Learned estimates of DFT results for known or invented materials (not calculations).

We ran ML-PBEsol + SOC on Cr3Si-type Nb3Rh and found that its bulk resistivity at room temperature is 36.4 micro-ohm cm.
When Mn2Ge [P4/nmm, tetragonal] is calculated with ML-PBEsol, the bulk resistivity at room temperature is 87 micro-ohm cm.
When LaZnBi2Pd2 [C2/m, monoclinic] is calculated with ML-r2SCAN, the bulk resistivity at room temperature is 57 micro-ohm cm.
When Be3P2RuW [Cm, monoclinic] is calculated with ML-PBEsol + SOC, the bulk resistivity at room temperature is 52 micro-ohm cm.